Estimated by a model fitted to DFT

WS₂ (0001) [P6₃/mmc]/SnF₃ (111) [Fm3̄m] interface by estimated r2SCAN+rVV10 -> work of separation (WoS) 0.14 J/m2
Mo (110) [Im3̄m]/AgLaOS (001) [P4/nmm] interface by estimated r2SCAN+rVV10 (remark: this method failed a lab check: work of separation) -> work of separation (WoS) 1.74 J/m2
TiSi₂ (111) [Fddd]/GdScO₃ (001) [Pnma] interface by estimated r2SCAN+rVV10 (remark: this method failed a lab check: work of separation) -> work of separation (WoS) 1.44 J/m2
Fm-3m K2PdCl6(111) on Pnma SrY2O4(100) by estimated r2SCAN+rVV10 -> work of separation (WoS) 0.65 J/m2
ScGe₂ (021) [Cmcm]/Zr (101̄1) [P6₃/mmc] interface by estimated r2SCAN+rVV10 -> work of separation (WoS) 3.29 J/m2
GaN (112̄0) [P6₃mc]/MgNb₂O₆ (100) [Pbcn] interface by estimated r2SCAN+rVV10 -> work of separation (WoS) 1.5 J/m2
Mo₂C (101) [Pbcn]/GaS (0001) [P6₃/mmc] interface by estimated r2SCAN+rVV10 (remark: this method failed a lab check: work of separation) -> work of separation (WoS) 1.1 J/m2
RuO₂ (101) (rutile structure)–Fe (110) interface by estimated r2SCAN+rVV10 (remark: this method has passed no lab check, and failed one on pairs that react) -> interfacial cleavage energy 3.77 J/m2
I-42d AgAlTe2(110) on Pnma Rb2ZnCl4(010) by estimated r2SCAN+rVV10 -> work of separation (WoS) 0.39 J/m2
Ni (111) [Fm3̄m]/NbIr₃ (110) [Pm3̄m] interface by estimated r2SCAN+rVV10 -> work of separation (WoS) 4.5 J/m2
LaYO₃ (001) [Pnma]/SrHCl (001) [P4/nmm] interface by estimated r2SCAN+rVV10 -> work of separation (WoS) 0.39 J/m2
I41/amd WB(112) on Fm-3m TaN(100) by estimated r2SCAN+rVV10 -> work of separation (WoS) 3.6 J/m2
P-6m2 WC(10-10) on Fd-3m C(110) by estimated r2SCAN+rVV10 (remark: this method failed a lab check: work of separation) -> work of separation (WoS) 3.69 J/m2
Cr₂AlC (0001) [P6₃/mmc]/Nb₃Ge (111) [Pm3̄n] interface by estimated r2SCAN+rVV10 -> work of separation (WoS) 4.16 J/m2
Rh (111) [Fm3̄m]/TaB (111) [Cmcm] interface by estimated r2SCAN+rVV10 -> work of separation (WoS) 5.39 J/m2
Sr₂B₂O₅ (100) [P2₁/c]/ZnS (110) [F4̄3m] interface by estimated r2SCAN+rVV10 -> work of separation (WoS) 0.71 J/m2